Machine-learning estimates, not calculations

compound	symmetry	system	theory	remark	result
h-boron nitride	P63/mmc	Si_B-Mo_B associate	estimated HSE	shallow levels aren't counted	(2+/+) thermodynamic transition level above the valence band edge 2.23 eV
bromellite (beryllia)	-	N_O-Mg_Be associate	ML-estimated HSE	shallow levels aren't counted	(3+/+) thermodynamic transition level above the valence band edge 0.58 eV
corundum (aluminum oxide)	-	Li_Al-Cl_O associate	surrogate HSE	shallow levels aren't counted	(+/0) thermodynamic transition level below the conduction band edge 6.85 eV
4H-silicon carbide	-	Mg_Si-Al_C associate	surrogate HSE	shallow levels aren't counted	(2+/+) thermodynamic transition level above the valence band edge 0.38 eV